Task: estimate the ML-r2SCAN meta-GGA result for Y4PdAl [C2/m].
Answer: free-carrier plasma frequency 2.54 eV

Q: What does ML-r2SCAN meta-GGA give for tetragonal Zr4IrAu intermetallic [P4/mmm]?
A: The free-carrier plasma frequency is 3.74 eV.

Q: What does ML-r2SCAN meta-GGA give for Sr2GeMn2 [Immm]?
A: The free-carrier plasma frequency is 1.98 eV.

Q: What does ML-r2SCAN meta-GGA give for Sc5Cu3SbPd5Pt [Cm]?
A: The free-carrier plasma frequency is 3.15 eV.

Task: estimate the ML-r2SCAN meta-GGA result for tetragonal Ti4W8Au3 intermetallic [I4mm].
Answer: free-carrier plasma frequency 3.45 eV

Task: estimate the ML-r2SCAN meta-GGA result for orthorhombic Ca8Ni3As4Rh9 [Pmma].
Answer: free-carrier plasma frequency 2.41 eV

Task: estimate the ML-r2SCAN meta-GGA result for orthorhombic tantalum ruthenium phosphide TaRuP [Pnma].
Answer: free-carrier plasma frequency 1.89 eV

Task: estimate the ML-r2SCAN meta-GGA result for tetragonal ordered Zr0.25Hf0.75Ir [P4/mmm].
Answer: free-carrier plasma frequency 5.68 eV

Q: What does ML-r2SCAN meta-GGA give for tetragonal Sr3Ca12Sc intermetallic [P4/mmm]?
A: The free-carrier plasma frequency is 2.34 eV.

Task: estimate the ML-r2SCAN meta-GGA result for Ti2Mo9 [C2/m].
Answer: free-carrier plasma frequency 5.75 eV

Task: estimate the ML-r2SCAN+rVV10 result for MgSnSb2 [P-4m2].
Answer: free-carrier plasma frequency 0.93 eV

Q: What does ML-r2SCAN meta-GGA give for orthorhombic Ag3Sn4 intermetallic [Immm]?
A: The free-carrier plasma frequency is 7.41 eV.

Q: What does ML-r2SCAN meta-GGA give for Y20Nb2Co6Si3Pd [Pmm2]?
A: The free-carrier plasma frequency is 1.32 eV.

Task: estimate the ML-r2SCAN meta-GGA result for GaPdMg11 [C2/m].
Answer: free-carrier plasma frequency 5.23 eV

Task: estimate the ML-r2SCAN meta-GGA result for Sr2RuCuN [P4/mmm].
Answer: free-carrier plasma frequency 4.50 eV

Task: estimate the ML-r2SCAN meta-GGA result for orthorhombic Zr6CoRh5 intermetallic [Immm].
Answer: free-carrier plasma frequency 4.13 eV